MnNbNi (space group Fmmm) was studied in ML-DFT (r2SCAN), where its plasma frequency equals 2.65 eV. Within ML-DFT (r2SCAN), SnZnMgSc (space group Pmmm) is found to have a plasma frequency of 5.20 eV. Cu2Fe (space group I4/mmm) was studied in ML-DFT (r2SCAN), where its plasma frequency equals 7.01 eV. Sn4AsSe3 (space group R-3m) was studied in ML-r2SCAN+rVV10, where its plasma frequency equals 3.91 eV. Within ML-DFT (r2SCAN), NiFeBaAs2 (space group I-4m2) is found to have a plasma frequency of 2.22 eV. Within ML-DFT (r2SCAN), Rh6OsNi2Cd6Sc12 (space group P1) is found to have a plasma frequency of 3.01 eV. Within ML-DFT (r2SCAN), Ni6CaSr5 (space group Immm) is found to have a plasma frequency of 2.69 eV. La2MoPt (space group Amm2) was studied in ML-DFT (r2SCAN), where its plasma frequency equals 3.18 eV.